These calculated values have been blurred a little, so none is exact.

When Li on Ga's site next to P on N's site in wurtzite GaN (P63mc) (remark: Li_Ga–P_N can rearrange into a lower defect) is treated with approximate HSE06, the binding energy (positive if they attract) (between neutral defects) is about 2.33 eV.
In the approximate HSE06 description of the V_C–H_i complex in cubic diamond (carbon), the binding energy (positive if they attract) (between neutral defects) is about 6.49 eV.
The approximate HSE06 result for the binding energy (positive if they attract) (between neutral defects) of the Al_Mg–Li_Mg complex in magnesia is 7.21 eV.
Evaluating the binding energy (positive if they attract) (between neutral defects) for the C_Al–Ga_Al complex in α-aluminium oxide (R-3c) with approximate HSE06 gives -0.08 eV.
Estimated binding energy (positive if they attract) (between neutral defects) for the B_Al–Li_Al complex in aluminium nitride (approximate HSE06): about 1.1 eV.
In this work, the binding energy (positive if they attract) (between neutral defects) for the Nb_W–V_W complex in 2H-tungsten(IV) selenide at the approximate HSE06 level is 0.6 eV.
Going by approximate HSE06, the binding energy (positive if they attract) (between neutral defects) for the Te_P–V_P complex in gallium(III) phosphide (remark: Te_P–v_P can rearrange into a lower defect; v_P can rearrange into a lower defect) should be 2.69 eV.
Question: For the Al_Si–F_O complex in zircon-type hafnium orthosilicate, what is the binding energy (positive if they attract) (between neutral defects) in approximate HSE06? Answer: about 6.88 eV.
With the approximate HSE06 functional, the binding energy (positive if they attract) (between neutral defects) for the Be_B–Mg_B complex in cubic boron nitride (F-43m) works out to 0.82 eV.
The binding energy (positive if they attract) (between neutral defects) that approximate HSE06 assigns to Si on Al's site next to Si on Al's site in alpha-Al2O3 (R-3c) is about 2.1 eV.
